Estimates for ideal, clean interfaces

With ML-r2SCAN+rVV10, we obtain for tantalum(110) [Im-3m] deposited on praseodymium scandate (100) [Pnma] (remark: this method failed a lab check: work of separation) a work of separation of 2.26 J/m². Calculations on the ruthenium aluminide (110)/zirconium monosilicide (111) interface with ML-r2SCAN+rVV10 (remark: this method has passed no lab check, and failed one on pairs that react) yield a work of separation of 3.59 J/m². With ML-r2SCAN+rVV10, we obtain for zirconia(111) [Fm-3m] deposited on barium bismuthate (001) [C2/m] a work of separation of 0.81 J/m². Calculations on calcium(110) [Fm-3m] deposited on molybdenum diselenide (0001) [P6_3/mmc] with ML-r2SCAN+rVV10 (remark: this method failed a lab check: work of separation) yield a work of separation of 1.01 J/m².